{"formula": "interface of AlAs1−xPx (x = 0.6875) with ZnS0.125Se0.8125Te0.0625, strained to In0.8125Ga0.1875As0.3125P0.6875 (110)", "xc": "ML-HSE06 + spin-orbit coupling", "remark": "this method failed a lab check", "conduction band step from the first layer to the second layer [eV]": -0.1}
{"formula": "tetragonal CuMnAs(001)/rhombohedral MoB2(10-11) stack, fit 3", "xc": "ML-r2SCAN+rVV10", "remark": "this method failed a lab check", "W_sep [J/m^2]": 3.8}
{"formula": "Hf83Sb17 amorphous alloy (at.%)", "xc": "ML-r2SCAN+rVV10", "remark": "a learned potential made the glass", "Young's modulus [GPa]": 99}
{"formula": "Cu2Ge3As2Te2", "sg": "Cmc21", "xc": "ML-r²SCAN", "estimated VBM–CBM gap [eV]": 0.0}
{"formula": "BL Nb2CuSe4", "xc": "ML-r2SCAN+rVV10", "remark": "this method failed a lab check", "work of separation W_sep [J/m^2]": 0.40}
{"formula": "BL In2S5", "xc": "ML-r2SCAN+rVV10", "remark": "this method failed a lab check", "work of separation W_sep [J/m^2]": 0.38}
{"formula": "ScCo3P2", "sg": "Pmmn, orthorhombic", "xc": "ML-r²SCAN", "shear modulus [GPa]": 113}
{"formula": "Ti4Ta2C3S3", "sg": "C2/c, monoclinic", "case": "(001) slab", "xc": "ML-RPBE", "CO adsorption energy using the revised PBE functional of Hammer, Hansen and Nørskov [eV]": -1.3}
{"formula": "interface of InxGa1−xAs (x = 0.5625) with InxAl1−xP (x = 0.125), strained to AlAs0.3125P0.6875 (001)", "xc": "ML-HSE06 + spin-orbit coupling", "remark": "this method failed a lab check", "valence band step from the second layer to the first layer [eV]": 1.3}
{"formula": "Ta2OsIrSnSb", "sg": "Cm, monoclinic", "xc": "ML-r2SCAN+rVV10", "shear modulus [GPa]": 84}
{"formula": "double perovskite Ba2CaTeO6", "case": "H at an interstitial site (H_i), in the growth that favours it most", "xc": "ML-r2SCAN with HSE06 band edges", "remark": "further charges may be stable", "formation energy with the Fermi level at midgap [eV]": 1.2}
{"formula": "Sc4TiN5", "sg": "R-3m, rhombohedral", "xc": "ML-r2SCAN+rVV10", "heat of formation [eV atom⁻¹]": -2.2}
{"formula": "Sb3Sr–amorphous ZrO2 interface", "xc": "ML-r²SCAN", "remark": "a learned potential made the glass", "unrelaxed work of adhesion [J/m^2]": 1.3}
{"formula": "Cu2Ru9Au", "sg": "P4/mmm, tetragonal", "xc": "ML-r²SCAN", "heat of formation [eV atom⁻¹]": 0.2}
{"formula": "YPd3/diamond(001) stack", "xc": "ML-r2SCAN with HSE06 band edges", "remark": "this method failed a lab check", "barrier height ΦBn [eV]": 4.4}
{"formula": "interface of CdSe1−xTex (x = 0.6875) with In0.3125Al0.6875As0.4375Sb0.5625, strained to AlP (001)", "xc": "ML-HSE06 + spin-orbit coupling", "remark": "this method failed a lab check", "conduction band step from the first layer to the second layer [eV]": 0.5}